Estimates, from a fitted model

For each compound: ML-estimated Debye temperature [K]; ML-estimated thermal conductivity [W/(m K)]; ML-estimated Youngs modulus [GPa]
Nd6MnSe2: 200, 1.42, 67
N3NbTiV: 740, 15.5, 410
Bi3Pd: 130, 10.9, 43
HfIr2: 290, 11.6, 330
BiOSZn (P4/nmm): 230, 1.76, 74
F3RbSr: 290, 2.37, 55
Al2LaPd5: 310, 31.3, 150
Gd2Pt2S7: 270, 4.85, 90
Co3Sm1.41Pr0.59S2: 330, 2.09, 140
MgMn3B0.1812C0.7248: 480, 5.4, 180
AuInSe4: 170, 1.45, 42
B8Fe3V7: 830, 30.0, 430
P3Pd: 400, 9.7, 150
Al2CoLu: 340, 19.9, 150
NaAl0.985Ga0.015Ge (P4/nmm): 280, 3.13, 52
Sr0.8Ca0.2Cu2Sb2: 230, 17.5, 60
Sr0.92Ni4Sb7.35Sn4.65: 260, 13.4, 110
Sr0.5Ca1.5NiO3 (Immm): 490, 3.60, 170
CeCu2Si0.2Ge1.8: 320, 16.7, 140
Er3VIr3O13: 370, 2.92, 180
ZnGeSb2 (I-42d): 260, 7.1, 72
Mo0.768Ti0.032Si0.08B1.92: 800, 39.4, 460
Ca9Lu2O12: 520, 6.1, 190
Al8Cr4Gd: 500, 8.3, 170